Crystal  Space group  System  Functional  Antisite pair formation energy (nearby sites) [eV]
Mn3InCo4Ni2  Cm  Mn and Ni on each other's sites, charge: 0  ML-r2SCAN  0.02
Sr2YCoO5  P-1, triclinic  Y–Co exchange defect, charge: 0  ML-r²SCAN+U  1.69